Every entry in this file is a machine-learned estimate of what the listed functional would return, not a calculated or measured result. Some random noise has been added.

Within the ML-predicted HSE06 approximation, the defect-pair binding energy (all species neutral, positive for attraction) for Sc occupying one Si site directly beside a substitutional Li atom in Si (Fd-3m) takes the value 2.9 eV.
For H substituting for Se with the Ni adatom as its nearest neighbour in monolayer WSe2, the ML-predicted HSE06 binding energy (separated minus paired, all defects neutral) is 1.89 eV.
Entry for a pair of adjacent defects in SrTiO3 (I4/mcm) comprising a single Ru interstitial and substitutional Cu on the Sr site: ML-predicted HSE06 neutral-pair binding energy = about 4.6 eV.
The value we adopt for the ML-predicted r2SCAN+rVV10 work of separation (relaxed, with the impurity staying on whichever surface gives the lower energy) of Pd(111) on PtCoO2(11-20) (delafossite structure) with Cl at 1/3 monolayer coverage between them (remark: this method has passed no lab check, and failed one on pairs that react) is about 1.1 J/m².
ML-predicted r2SCAN | a single Sn atom replacing Si at the HfNi2Si2/Si(001) interface (remark: an idealized interface) | segregation energy (minimum dopant energy over interface sites minus its energy within the semiconductor) | -0.3 eV
The short answer is that the ML-predicted r2SCAN impurity-modified work of separation for B-ended ScB2(11-21) (aluminium diboride structure) coated with Sn(100), with H at a dose of 2.9e14 cm^-2 at the boundary (remark: not checked against measurements) is about 1.3 J/m².
In the case of Bi on the Ge sublattice and a vacancy on the O sublattice on neighbouring sites in rutile GeO2 (remark: all defects neutral), the defect-defect binding energy from ML-predicted HSE06 is 2.3 eV.
The interfacial segregation energy (energy at the preferred interface site, taking the semiconductor interior as zero) for the O interstitial at the buried interface of amorphous Al0.6Si0.4O1.7-covered Si(001) (remark: an idealized interface; a learned potential made the glass), according to ML-predicted r2SCAN, is -0.8 eV.
Here the best-site segregation energy (interface minus semiconductor interior) for an interface between amorphous Y0.9Hf0.1O1.55 and SiGe3(001) containing the Cr interstitial (remark: an idealized interface; a learned potential made the glass) is given by ML-predicted r2SCAN as -1.52 eV.
[ML-predicted r2SCAN] The energy of segregation (dopant at the optimal interface site minus dopant in the semiconductor) for an extra Fe atom between lattice sites at the interface of amorphous TaYO4 on Si(001) (remark: an idealized interface; a learned potential made the glass) is -0.1 eV.
Applied to Ni on the Ti sublattice adjacent to a single Au interstitial in anatase TiO2 (remark: all defects neutral), ML-predicted HSE06 gives the pairwise binding energy as 1.15 eV.
For an extra Cu atom between lattice sites and interstitial W side by side in rutile GeO2 (remark: all defects neutral), ML-predicted HSE06 gives the defect-defect binding energy as 0.2 eV.
Result for Bi(0001) on TaN(10-10) (tungsten carbide structure) with 7.9e14 H atoms per square centimetre between them (remark: this method has passed no lab check, and failed one on pairs that react), ML-predicted r2SCAN+rVV10 level, relaxed work of adhesion: 0.5 J/m².
For the neutral binding energy (referenced to the two isolated neutral defects, positive if pairing is favoured) of the Bi-on-As substitution and the Cu_B substitutional defect in adjacent positions in the BAs (F-43m) lattice, ML-predicted HSE06 yields about 0.1 eV.
This section concerns the Ta3Au/Si(110) interface with P on the Si sublattice (remark: an idealized interface), whose dopant segregation energy (positive if the dopant prefers the semiconductor interior to every interface site) in ML-predicted r2SCAN is -1.85 eV.
